Surrogate-model predictions

Formula; Space group; Case; Theory; Remark; Result
4H-SiC; -; Mg at the Si position neighboring As at the C position (Mg_Si–As_C); ML-estimated HSE06; shallow levels aren't counted; acceptor level (0/-1) above Ev 0.88 eV
monoclinic HfO2; P21/c; S on O's site next to interstitial Fe; estimated HSE06; shallow levels aren't counted; double acceptor level (-1/-2) above Ev 5.35 eV
alpha-Al2O3; -; Y at the Al position neighboring In at the Al position (Y_Al–In_Al); ML-predicted HSE06; shallow levels aren't counted; transition level (0/-2) above Ev 7.5 eV